Estimates, from a fitted model

ML-estimated thermal conductivity [W/mK]
lanthanum tin sulfide La<sub>2</sub>SnS<sub>5</sub> (Pbam, no. 55) = 1.37
Zn<sub>3</sub>As<sub>2</sub>Te<sub>6</sub> = 1.19
cobalt oxide Co<sub>2</sub>O<sub>3</sub> = 17.2
Li<sub>7</sub>NdRe<sub>3</sub>Ge<sub>2</sub>O<sub>15</sub> = 2.34
SrTe<sub>3</sub>Zr = 0.68
MgSb<sub>2</sub>F<sub>12</sub> = 2.23
K<sub>0.8</sub>Li<sub>0.2</sub>Ti<sub>2</sub>As<sub>3</sub>O<sub>12</sub> = 2.58
Si0.67Pb0.33 = 10.4